Estimates for ideal, clean interfaces

Compound  Method  Remark  W_sep [J/m²]
P63mc GaN(10-10) on P4/nmm SnO(001)  ML-estimated r2SCAN+rVV10  -  0.6
cubic CsCl(100) covered by orthorhombic SrHfO₃(101)  ML-estimated r2SCAN+rVV10  -  0.7
Pm-3m ThRh3(110) on P21/m Nb2Se3(10-1)  ML-estimated r2SCAN+rVV10  -  2.1
cubic AgCl(110) covered by cubic Laves phase LuIr₂(100)  ML-estimated r2SCAN+rVV10  this method failed a lab check: work of separation  2.2